Machine-learning estimates, not calculations

| Crystal | System | Functional | Remark | (0/-2) defect level above the top of the valence band [eV] |
|---|---|---|---|---|
| ferroelectric orthorhombic HfO₂ | S-Sr pair (S_O–Sr_Hf) | estimated hybrid DFT (HSE06) | shallow levels aren't counted | 2.52 |